Machine-learning estimates, not calculations

Calculations on orthorhombic WTe<sub>2</sub> (001) on hexagonal SrPd<sub>5</sub> (0001) with ML-r²SCAN+rVV10 yield a work of separation (WoS) of 1.51 J/m2.
With ML-r²SCAN+rVV10, we obtain for P-6m2 NbN(10-10) on Pm-3m TbHg(100) a work of separation (WoS) of 3.08 J/m2.
Calculations on β-Co (110) on orthorhombic BaPd (010) with ML-r²SCAN+rVV10 yield a work of separation (WoS) of 1.7 J/m2.
Calculations on I4/mmm MoSi2(001) on Pm-3m Ca3PN(110) with ML-r²SCAN+rVV10 (remark: this method failed a lab check: work of separation) yield a work of separation (WoS) of 1.22 J/m2.
With ML-r²SCAN+rVV10, we obtain for I41md TaAs(001) on Pnma PtGe(001) a work of separation (WoS) of 3.55 J/m2.
With ML-r²SCAN+rVV10, we obtain for Fm-3m LuS(100) on P63/mcm Nb5N6(0001) a work of separation (WoS) of 1.32 J/m2.
Calculations on rhombohedral Zr<sub>3</sub>O (0001) on trigonal TiTe<sub>2</sub> (0001) with ML-r²SCAN+rVV10 yield a work of separation (WoS) of 1.95 J/m2.
Calculations on P63/mmc Ti(10-11) on Fd-3m LaNi2(111) with ML-r²SCAN+rVV10 yield a work of separation (WoS) of 2.95 J/m2.
Calculations on rhombohedral Zr<sub>3</sub>O (0001) on cubic RbBr (110) with ML-r²SCAN+rVV10 (remark: this method failed a lab check: work of separation) yield a work of separation (WoS) of 0.6 J/m2.
With ML-r²SCAN+rVV10, we obtain for Pm-3n Nb3Te(111) on P-3m1 SrZn2As2(0001) (remark: this method failed a lab check: work of separation) a work of separation (WoS) of 2.73 J/m2.
With ML-r²SCAN+rVV10, we obtain for face-centered cubic Al (100) on tetragonal Dy<sub>2</sub>O<sub>2</sub>Te (101) (remark: this method failed a lab check: work of separation) a work of separation (WoS) of 1.04 J/m2.
Calculations on pyrite CuS<sub>2</sub> (100) on hexagonal Zr<sub>5</sub>Si<sub>3</sub> (10-10) with ML-r²SCAN+rVV10 yield a work of separation (WoS) of 4.18 J/m2.
Calculations on Pm-3m LuMg(110) on Immm Sr2PdO3(001) with ML-r²SCAN+rVV10 (remark: this method failed a lab check: work of separation) yield a work of separation (WoS) of 1.56 J/m2.
Calculations on the RuO<sub>2</sub> (110)/Pb (001) interface with ML-r²SCAN+rVV10 (remark: this method has passed no lab check, and failed one on pairs that react) yield an interfacial cleavage energy of 1.41 J/m2.
Calculations on tetragonal Hf<sub>3</sub>Si<sub>2</sub> (100) on orthorhombic Nb<sub>3</sub>B<sub>4</sub> (001) with ML-r²SCAN+rVV10 yield a work of separation (WoS) of 4.26 J/m2.
Calculations on cubic NbO (110) on face-centered cubic Pt (111) with ML-r²SCAN+rVV10 yield a work of separation (WoS) of 3.46 J/m2.
Calculations on rock-salt NbN (100) on hexagonal NbAu<sub>2</sub> (10-10) with ML-r²SCAN+rVV10 yield a work of separation (WoS) of 2.98 J/m2.
Calculations on orthorhombic NiGe (001) on rhombohedral RbLaO<sub>2</sub> (10-14) with ML-r²SCAN+rVV10 (remark: this method failed a lab check: work of separation) yield a work of separation (WoS) of 0.98 J/m2.
Calculations on I41/amd YSi2(101) on R-3m RbHoSe2(10-14) with ML-r²SCAN+rVV10 (remark: this method failed a lab check: work of separation) yield a work of separation (WoS) of 0.78 J/m2.
Calculations on fluorite-type PtIn<sub>2</sub> (111) on hexagonal Cd (10-11) with ML-r²SCAN+rVV10 yield a work of separation (WoS) of 1.42 J/m2.
With ML-r²SCAN+rVV10, we obtain for the TiO2-terminated SrTiO<sub>3</sub> (001)/Hf (0001) interface (remark: this method failed a lab check: a work of adhesion's change between two substrates) an interfacial cleavage energy of 2.84 J/m2.
Calculations on Pm-3m TmAu(100) on Fm-3m RbBr(100) with ML-r²SCAN+rVV10 (remark: this method failed a lab check: work of separation) yield a work of separation (WoS) of 0.54 J/m2.
With ML-r²SCAN+rVV10, we obtain for tetragonal TiH<sub>2</sub> (101) on orthorhombic SrSnO<sub>3</sub> (001) (remark: this method failed a lab check: work of separation) a work of separation (WoS) of 2.06 J/m2.
Calculations on Pm-3m HfRu(100) on R-3 Y6WO12(10-11) with ML-r²SCAN+rVV10 (remark: this method failed a lab check: work of separation) yield a work of separation (WoS) of 2.3 J/m2.
With ML-r²SCAN+rVV10, we obtain for tetragonal InGaP<sub>2</sub> (100) [zincblende (110)] on orthorhombic perovskite NdRhO<sub>3</sub> (001) a work of separation (WoS) of 1.84 J/m2.
With ML-r²SCAN+rVV10, we obtain for tetragonal V<sub>3</sub>B<sub>2</sub> (201) on γ-Ni (100) a work of separation (WoS) of 5.09 J/m2.
Calculations on the HfO2 (001) (Pbca)/tetragonal K2PtCl4 (001) interface with ML-r²SCAN+rVV10 yield a work of separation (WoS) of 0.28 J/m2.
Calculations on monoclinic TaSe<sub>3</sub> (001) on monoclinic ZrS<sub>3</sub> (001) with ML-r²SCAN+rVV10 (remark: this method failed a lab check: work of separation) yield a work of separation (WoS) of 0.25 J/m2.